Estimates only: a machine-learned model predicted what each named method would give, and no value below is a calculation or measurement. Some random noise has been added.

The table lists the ML-predicted r2SCAN+rVV10 interfacial work of separation (both surfaces relaxed, impurity retained by the one that binds it more strongly) for Hf(0001) on polar orthorhombic hafnia-type ZrO2(210) with 12.9 atoms/nm² of N trapped beneath the film (remark: this method failed a lab check: a work of adhesion's change between two substrates) as 1.82 J m-2.
The pairing energy for neutral pair from neutral constituents (positive means attraction) for an O vacancy paired with interstitial O (V_O–O_i) in hafnon (HfSiO4), according to ML-predicted DFT-HSE06, is 9.44 eV.
For reference, the ML-predicted DFT-r2SCAN interfacial segregation energy (energy at the preferred interface site, taking the semiconductor interior as zero) for the PdSn/Si(111) interface with an interstitial Cu atom (remark: an idealized interface) is -1.8 eV.
Evaluating the binding energy E$_b$ for neutral defects (positive = bound) for a N–Sc defect pair (N$_\text{i}$–Sc$_\text{i}$) in tungstenite (tungsten disulphide) (P6$_3$/mmc) with ML-predicted DFT-HSE06 gives 1.20 eV.
Going by ML-predicted DFT-r2SCAN, the interfacial work of separation (both surfaces relaxed, impurity retained by the one that binds it more strongly) for a film of Cu(001) on ZnO(10-10) with H at an areal density of 9.0 nm^-2 at the interface (remark: not checked against measurements) should be about 1.00 J m-2.
In the ML-predicted DFT-HSE06 description of a manganese–ruthenium defect pair (Mn_Ge–Ru_Si) in zincblende Si0.5Ge0.5 (F-43m, modeled as an ordered alloy), the binding energy (positive if they attract) (between neutral defects) is 1.3 eV.
